1. In0.125Al0.375Ga0.5N/GaN on AlN(10−10): ML-HSE06 + spin-orbit coupling (remark: this method failed a lab check) barrier height for holes going from In0.125Al0.375Ga0.5N to GaN -0.11 eV
2. In0.1875Al0.625Ga0.1875As/GaAs interface on InP(001): ML-HSE06 + spin-orbit coupling (remark: this method failed a lab check) barrier height for holes going from In0.1875Al0.625Ga0.1875As to GaAs -0.42 eV
3. InAs/AlP0.1875As0.8125 interface on GaAs(001): ML-HSE06 + spin-orbit coupling (remark: this method failed a lab check) barrier height for holes going from InAs to AlAs0.8125P0.1875 0.95 eV
4. AlSb0.5As0.5/AlP0.375As0.625 interface on In0.4375Ga0.5625As(001): ML-HSE06 + spin-orbit coupling (remark: this method failed a lab check) barrier height for holes going from AlAs0.5Sb0.5 to AlAs0.625P0.375 0.54 eV
5. ZnTe/ZnTe0.625Se0.375 interface on In0.4375Ga0.5625P(001): ML-HSE06 + spin-orbit coupling (remark: this method failed a lab check) barrier height for holes going from ZnTe to ZnSe0.375Te0.625 0.37 eV
6. Si0.65625Ge0.21875Sn0.125/Rh interface on GaAs(001): ML-HSE06 + spin-orbit coupling (remark: this method failed a lab check) barrier height for holes going from Si0.65625Ge0.21875Sn0.125 to Rh 0.58 eV
7. In0.0625Al0.0625Ga0.875As0.625P0.3125Sb0.0625/Cd0.625Zn0.375S interface on GaAs(001): ML-HSE06 + spin-orbit coupling (remark: this method failed a lab check) barrier height for holes going from In0.0625Al0.0625Ga0.875As0.625P0.3125Sb0.0625 to Zn0.375Cd0.625S 1.43 eV
8. Ga0.75In0.25As/Ga0.5625Al0.4375As interface on Si0.21875Ge0.78125(001): ML-HSE06 + spin-orbit coupling (remark: this method failed a lab check) barrier height for holes going from In0.25Ga0.75As to Al0.4375Ga0.5625As 0.36 eV